Estimates for ideal, clean interfaces

Pt$_{2}$Si$_{3}$(0001) on an Ir$_{2}$Si(001) substrate by ML-r2SCAN+rVV10 → work of separation 3.36 J/m²
LaRh$_{2}$(111) on a K$_{2}$Se(111) substrate by ML-r2SCAN+rVV10 (remark: this method failed a lab check: work of separation) → work of separation 1.03 J/m²
V$_{2}$C(010) on a Pd$_{3}$B(110) substrate by ML-r2SCAN+rVV10 → work of separation 4.19 J/m²
Ag$_{2}$F(10$\bar{1}$0) on a SrTe(100) substrate by ML-r2SCAN+rVV10 (remark: this method failed a lab check: work of separation) → work of separation 1.2 J/m²
Ba$_{3}$SnO(110) on an AlInP$_{2}$(112) [zincblende (110)] substrate by ML-r2SCAN+rVV10 (remark: this method failed a lab check: work of separation) → work of separation 1.17 J/m²
NbP(103) on a LiC(101) substrate by ML-r2SCAN+rVV10 (remark: this method failed a lab check: work of separation) → work of separation 0.78 J/m²
LaPt$_{2}$(111) on a NbAu$_{2}$(10$\bar{1}$0) substrate by ML-r2SCAN+rVV10 → work of separation 3.82 J/m²
NiSb$_{2}$(010) on a Li$_{2}$Te(110) substrate by ML-r2SCAN+rVV10 (remark: this method failed a lab check: work of separation) → work of separation 0.44 J/m²
Ru$_{5}$Si$_{3}$(010) on a MoGe$_{2}$(001) substrate by ML-r2SCAN+rVV10 → work of separation 3.91 J/m²
Cu$_{15}$Si$_{4}$(100) on a LiPb(10$\bar{1}$1) substrate by ML-r2SCAN+rVV10 → work of separation 1.82 J/m²
YIr$_{2}$(110) on a Ti$_{3}$AlC$_{2}$(0001) substrate by ML-r2SCAN+rVV10 → work of separation 4.82 J/m²
Pnnm Pd2B(101) on P31c Si3N4(10-10) by ML-r2SCAN+rVV10 (remark: this method failed a lab check: work of separation) → work of separation 2.15 J/m²
TeO$_{2}$(100) on a SnSe$_{2}$(0001) substrate by ML-r2SCAN+rVV10 → work of separation 0.21 J/m²
Pnma NiSi(111) on P63/mmc Pt2B(0001) by ML-r2SCAN+rVV10 → work of separation 3.91 J/m²
Pm-3m CoAl(110) on P4mm BaTiO3(110) by ML-r2SCAN+rVV10 (remark: this method failed a lab check: work of separation) → work of separation 1.28 J/m²
P63/mmc NbSe2(0001) on Pn-3m Cu2O(111) by ML-r2SCAN+rVV10 (remark: this method failed a lab check: work of separation) → work of separation 0.88 J/m²
P-3m1 Sb2Te(0001) on P63/mmc Sr(0001) by ML-r2SCAN+rVV10 → work of separation 1.59 J/m²
TiSi(110) on a TiGe$_{2}$(111) substrate by ML-r2SCAN+rVV10 → work of separation 2.6 J/m²
TaSe$_{3}$(10$\bar{1}$) on an Ir(111) substrate by ML-r2SCAN+rVV10 → work of separation 1.11 J/m²
P63/mmc Ru(10-10) on P21/m HfSe3(001) by ML-r2SCAN+rVV10 (remark: this method failed a lab check: work of separation) → work of separation 1.88 J/m²
Zr$_{5}$Ge$_{3}$(10$\bar{1}$0) on a Rb$_{2}$Se(110) substrate by ML-r2SCAN+rVV10 (remark: this method failed a lab check: work of separation) → work of separation 1.04 J/m²
WB$_{2}$(0001) on a PrN(100) substrate by ML-r2SCAN+rVV10 (remark: this method failed a lab check: work of separation) → work of separation 2.82 J/m²
Sc$_{2}$S$_{3}$(001) on an AgI(110) substrate by ML-r2SCAN+rVV10 → work of separation 0.52 J/m²
Ir(110) on a Rb$_{2}$P$_{3}$(001) substrate by ML-r2SCAN+rVV10 (remark: this method failed a lab check: work of separation) → work of separation 0.78 J/m²